These calculated values have been blurred a little, so none is exact

fluorite CaF2, nearest-neighbour configuration of a single H interstitial and one La atom in place of a host Ca atom by approximate HSE06 (remark: the host may rearrange around La_Ca–H_i(-1)) => ε(0/-1) − E_V 9.03 eV
4H-SiC, P_Si substitution paired with a S atom occupying a C site by approximate HSE06 => transition level above valence band (+3/+2) 1.48 eV
monoclinic HfO2, nearest-neighbour pair of W at a site normally held by Hf and the Zr-on-Hf substitution by approximate HSE06 => ε(+2/+1) above the valence band maximum 3.12 eV
α-Al2O3, Ge substituting for Al with one N atom in place of a host O atom as its nearest neighbour by approximate HSE06 => transition level for +2/+1 relative to the VBM 0.77 eV
monoclinic ZrO2 [P21/c], N on O's site next to Sr on Zr's site by approximate HSE06 (remark: N_O–Sr_Zr(0) has rearranged away from the named sites; the host may rearrange around N_O–Sr_Zr(0)) => (+2/0) level measured from the valence band maximum 1.98 eV
α-quartz SiO2 [P3221], C_O-N_O pair by approximate HSE06 (remark: C_O–N_O(-1) has rearranged away from the named sites; C_O–N_O(-1) may not be converged; C_O–N_O(-3) may not be converged) => thermodynamic charge transition level (-1/-3) from the valence band 6.63 eV
germanium, 1NN complex of an interstitial F atom with S occupying one Ge site by approximate HSE06 => +1/-1 thermodynamic level (from VBM) 0.75 eV
bixbyite Sc2O3, Mg_Sc-N_O pair by approximate HSE06 => ε(+2/+1) above the valence band maximum 2.43 eV
silicon, Pt on Si's site by approximate HSE06 => ε(+2/+1) referenced to the valence band edge 0.36 eV
zinc-blende GaP, Zn_Ga-V_P complex by approximate HSE06 => 0/-1 ionization level above the VBM 1.57 eV
HfZrO4 [Pc], Al on Zr's site next to C on O's site, an ordered alloy by approximate HSE06 (remark: the host may rearrange around Al_Zr–C_O(+5); Al_Zr–C_O(+5) may not be converged) => ε(+5/+3) − E_V 2.08 eV
wurtzite AlN, single Si atom replacing Al paired with one Sc atom in place of a host Al atom at nearest-neighbour distance by approximate HSE06 => 0/-1 thermodynamic level (from VBM) 5.13 eV
bixbyite In2O3, substitutional Hf on the In site in the first coordination shell of the N_O substitutional defect by approximate HSE06 => +2/+1 level relative to the VBM 1.31 eV
wurtzite BeO, F on O's site by approximate HSE06 => transition level for +1/-1 relative to the VBM 7.82 eV
zinc-blende GaAs, Ga_As-Te_As pair by approximate HSE06 => position of the +1/0 level above the VBM -0.02 eV
wurtzite GaN, Be-on-Ga substitution immediately neighbouring Ca substituting for Ga by approximate HSE06 => -1/-2 charge-state transition energy above the VBM 2.1 eV
β-Ga2O3, Cl_O-Fe_Ga pair by approximate HSE06 => transition level for +1/0 relative to the VBM 3.24 eV
sinoite (Si2N2O), 1NN complex of the N_O substitutional defect with B substituting for Si by approximate HSE06 => 0/-1 level, VBM-referenced 2.34 eV
MgO [Fm-3m], B-on-Mg substitution and a single Li atom replacing Mg on neighbouring sites by approximate HSE06 (remark: at or just beyond a band edge in HSE06) => E(-1/-2) − E_VBM 6.76 eV